Within ML-HSE06, a (20-1)-oriented HgSb2F8 surface [C2/m] (from the bulk band edges) is found to have a valence band maximum below the vacuum level of 8.3 eV. Within ML-r2SCAN, a (10-17)-oriented CaGa2As2 surface [R-3m] (from the bulk band edges) is found to have a valence band maximum below the vacuum level of 3.1 eV.